## NdVO3 [No. 74]
ML-r²SCAN+U shifted to the HSE06 gap results
c-axis refractive index at 589 nm: 2.39